Surrogate-model predictions

## Hf0.5Zr0.5O2 in hafnia's polar orthorhombic form, with Hf and Zr in alternate (001) planes, Br_O-Te_O pair
ML-predicted HSE06 results
remark: shallow levels aren't counted
ε(-1/-3) − E_V: 5.34 eV

## zinc-blende GaAs, Cd substituting for Ga with interstitial Cl as its nearest neighbour
estimated HSE06 results
Fermi-level-dependent binding energy at the conduction band's bottom: -0.1 eV

## hexagonal BN, substitutional scandium on the boron sublattice paired with a fluorine atom at an interstitial site
estimated HSE06 results
remark: shallow levels aren't counted
(0/-1) level measured from the valence band maximum: 1.53 eV

## wurtzite GaN, Sn_Ga-Li_i complex
ML-estimated HSE06 results
binding energy (positive if they attract) (between neutral defects): -0.13 eV

## CuAu-type InGaAs2, complex of Zn substituting for Ga and an As interstitial, an ordered alloy
ML-estimated HSE06 results
remark: shallow levels aren't counted
ε(+1/0) above the valence band maximum: 0.38 eV

## β-Ga2O3, complex of La on the Ga sublattice and Fe occupying one Ga site at nearest-neighbour separation
estimated HSE06 results
remark: shallow levels aren't counted
0/-1 ionization level above the VBM: 3.73 eV

## zinc-blende ZnTe, Sb_Zn-Cr_i pair
ML-HSE06 results
remark: shallow levels aren't counted
+2/+1 charge-state transition energy above the VBM: 0.49 eV

## InGaZnO4 (P2/m), nearest-neighbor pair of an Al atom occupying an In site and Ag replacing a Zn atom, an ordered alloy
estimated HSE06 results
remark: shallow levels aren't counted
depth of the +1/0 level below the CBM: 2.64 eV